Mo6IrLi11O24 (1-10) surface (P1) by ML-r2SCAN meta-GGA => γ_surf 0.50 J m-2
Sn2Cu2K (112) surface (I4/mmm) by ML-r2SCAN meta-GGA => γ_surf 0.52 J m-2
Be2CdSe3 (Fdd2), H_{i} defect by an ML model of the study of a defect (r²SCAN, against HSE06's band edges, with one trapped carrier's self-interaction removed) (remark: further charges may be stable) => mid-gap defect formation energy in the most favourable chemical-potential limit 2.02 eV
Be2LaSi2 (I4/mmm), Be_Si–Si_Be double antisite, charge: 0 by ML-r2SCAN meta-GGA => swap energy ΔE_swap for two nearby atoms 1.21 eV
AlAs/MgSe0.9375S0.0625 heterostructure on a (110) InP substrate by ML-HSE06+SOC (remark: this method failed a lab check) => conduction band discontinuity ΔE_c (positive if higher in MgS0.0625Se0.9375) 0.05 eV
Ba2B8PdO4 (P21/c) by ML-r2SCAN meta-GGA => E_f -1.48 eV per atom
NbWC (P4/nmm) by ML-r2SCAN meta-GGA => shear modulus 167 GPa
monolayer MoSSe (Se side down) on VTe2 by ML-r²SCAN+rVV10 with HSE06 band edges (remark: this method failed a lab check) => n-type barrier height 1.19 eV
ZnMn2P2O8 (C2/c) by ML-r²SCAN+U => average electron effective mass 0.49 m0
ScAg3O3 (P-3m1) by ML-r²SCAN+rVV10 => E_f -1.50 eV per atom
Y4AgC2 (Cmcm) by ML-r2SCAN meta-GGA => bulk modulus B 80 GPa
In2Y3C (10-14) surface (R-3m) by ML-r2SCAN meta-GGA => E_vac − E_F 3.18 eV